Machine-learning estimates, not calculations

[estimated HSE06] cubic In2O3, iron dopant on an indium site next to a tantalum dopant on an indium site: binding energy E_b (energy cost of separating the pair) for neutral defects = 1.14 eV
[ML-estimated HSE06] HfO2 (Pca2_1, orthorhombic), potassium dopant on a hafnium site next to a vacant hafnium site: binding energy E_b (energy cost of separating the pair) for K_Hf^{2-} + Va_Hf^{-} -> (K_Hf-Va_Hf)^{3-} = 1.84 eV
[estimated r2SCAN] bixbyite Sc2O3 (Ia-3, cubic), diffusion of scandium-site manganese via scandium vacancies, charge state +1: migration barrier = 2.95 eV
[estimated HSE06] tetragonal SrTiO3 (I4/mcm), As on Sr's site next to C on Sr's site (remark: shallow levels aren't counted): trap level E_t − E_v (-/+) = 2.74 eV